Estimates, from a fitted model

# ML-estimated highest phonon frequency ω_max [cm⁻¹]
BaZnS2O6, 1100
Ba2YFeAsO3, 520
Si0.3Ga0.7, 330
F-43m Cd0.9Ge0.1O, 520
Zn0.3Bi2.7O4, 630
Cd0.07Hg0.93Te, 150
C2/m Nd5Br3N10S2, 1300
Pnma RbCaI3, 180